Approximate values from a learned model for possibly hypothetical materials (not calculations).

formula, space group, case, theory, result
Ca3MgSb4S8Br4, P-1, -, ML-r²SCAN+rVV10, mh 2.02 m₀
Ga2OSe2, Pnma, -, ML-r2SCAN, mh 1.22 m₀
TlCoGaF6, C2, -, ML-r²SCAN+U, mh 17.6 m₀
LaYGa2O6, I41, -, ML-r2SCAN, mh 1.90 m₀
Sr2YInO5, Cmc21, -, ML-r2SCAN, mh 3.9 m₀
Ba9Al2Ag7Rh7Se26, Pnma, -, ML-r²SCAN+rVV10, mh 2.13 m₀
SrMnF4, Cmmm, -, ML-r2SCAN, mh 9.0 m₀
CoGa2O4 (cobalt gallate), P3m1, -, ML-r²SCAN+U, mh 7.3 m₀
C12H11Nb3S4, P21, -, ML-r²SCAN+rVV10, mh 5.8 m₀
PbPt3O8, P2, carriers: both, "ML-HSE06 with spin-orbit coupling where it matters, averaged at 300 K, over all directions", average hole effective mass (HSE06) 2.73 m₀
ordered Ba3.5Sr0.5GeSb3.5P0.5, P1, -, "ML-HSE06 with spin-orbit coupling where it matters, averaged at 300 K, over all directions", average hole effective mass (HSE06) 0.63 m₀
Fr3K2Gd3Tm2O10, P63/mmc, -, ML-r2SCAN, mh 3.3 m₀
Cs3VF6, P21/c, -, ML-r²SCAN+U+rVV10, mh 46 m₀
Li3SbO4 (lithium orthoantimonate), C2/c, -, ML-r2SCAN, mh 3.9 m₀
Mg3Sn2O7, Cmcm, -, ML-r2SCAN, mh 2.90 m₀
Ga3SiCP3, Pmn21, -, "ML-r²SCAN+rVV10, without spin-orbit coupling, averaged at 300 K, over all directions", direction-averaged hole mass 0.49 m₀
FrCsH2, Imm2, -, ML-r²SCAN+rVV10, mh 0.78 m₀
Rb3MnO4, C2, -, ML-r²SCAN+U, mh 10.2 m₀
InBrH2, P42/mnm, -, "ML-r²SCAN+rVV10, averaged at 300 K", direction-averaged hole mass 0.58 m₀
CsLaCd2S4, P2/m, -, ML-r2SCAN, mh 1.25 m₀
In2BAlS6, C2/c, -, ML-r2SCAN, mh 1.59 m₀
Ba2V(PO4)3, C2/c, -, ML-r2SCAN, mh 5.3 m₀
SrNiPt3O8, R-3m, -, ML-r²SCAN+U, mh 3.5 m₀
Ba(PF6)F, P-1, -, ML-r2SCAN, mh 6.8 m₀
Cu2CoGeSe4, Pmn21, -, "ML-HSE06 with spin-orbit coupling where it matters, averaged at 300 K, over all directions", average hole effective mass (HSE06) 0.85 m₀
Hg8H17BrF2N3O2P, P-1, -, ML-r²SCAN+rVV10, mh 0.90 m₀
ScCuZnYO6, Pc, -, ML-r²SCAN+U, mh 5.1 m₀
RbAgH2S, C2/c, -, ML-r²SCAN+rVV10, mh 1.40 m₀
ordered Mg1.5Zn7.5NiSe6S4, P-43m, -, ML-r²SCAN+rVV10, mh 1.89 m₀
ZnSnVF6, P-31c, -, ML-r²SCAN+U, mh 22.7 m₀
Tl2Mo5Br14O7, P-1, -, ML-r²SCAN+U+rVV10, mh 5.0 m₀
C20H14ClTaO4, P-1, -, ML-r²SCAN+rVV10, mh 11.5 m₀